# Values estimated by a neural network for possibly hypothetical materials (not first-principles results)

| compound | functional | remark | valence offset (film less substrate) [eV] |
|---|---|---|---|
| CaSe(100) (Fm-3m) on top of Bi2MoO6(120) (Pca21) | ML-r2SCAN+rVV10 with HSE06 band edges | - | 1.98 |
| HoAuSn(110) (F-43m) on top of SnO2(100) (P42/mnm), coincidence cell 2 | ML-r2SCAN+rVV10 with HSE06 band edges | 4f levels left out | 3.56 |
| SnF4(001) (I4/mmm) on top of TiO2(110) (P42/mnm) | ML-r2SCAN+rVV10 with HSE06 band edges | - | -3.34 |
| Ia-3 Dy2O3(110) on Fm-3m HfO2(111) | ML-r2SCAN+rVV10 with HSE06 band edges | 4f levels left out | -0.16 |
| Fddd BaAu2P4(001) on Cmcm InI(010) | ML-r2SCAN+rVV10 with HSE06 band edges | - | -0.12 |
| CuInTe2(001) (I-42d) on top of RuAl2(101) (Fddd) | ML-r2SCAN+rVV10 with HSE06 band edges | - | -0.45 |
| I41/a CaWO4(001) on R-3c LaAlO3(10-14) | ML-r2SCAN+rVV10 with HSE06 band edges | - | -1.09 |
| RbAu(100) (Pm-3m) on top of SrBi2O4(100) (C2/m) | ML-r2SCAN+rVV10 with HSE06 band edges | - | 1.62 |
| SiO2(001) (P41212) on top of Bi2O2Te(112) (I4/mmm) | ML-r2SCAN+rVV10 with HSE06 band edges | - | -3.71 |
| P-4m2 Ga2AsP(100) [zincblende (110)] on Pn-3m Cu2O(110) | ML-r2SCAN+rVV10 with HSE06 band edges | - | 0.31 |
| CaPtF6(01-12) (R-3) on top of BaTe(100) (Fm-3m) | ML-r2SCAN+rVV10 with HSE06 band edges | - | -3.66 |
| Zr3GeO8(101) (I-42m) on top of SnO2(100) (P42/mnm) | ML-r2SCAN+rVV10 with HSE06 band edges | - | 0.47 |
| SrMg2Bi2(0001) (P-3m1) on top of InGaO3(11-20) (P63/mmc) | ML-r2SCAN+rVV10 with HSE06 band edges | - | 3.64 |
| AlNbO4(20-1) (C2/m) on top of Cu2CdSnTe4(101) (I-42m) | ML-r2SCAN+rVV10 with HSE06 band edges | - | -2.56 |
| ZnGa2Te4(100) (I-4) on top of KI(100) (Fm-3m) | ML-r2SCAN+rVV10 with HSE06 band edges | - | 0.19 |
| Fd-3m MgAl2O4(100) on Cmme Pb2OClF(010) | ML-r2SCAN+rVV10 with HSE06 band edges | - | -1.82 |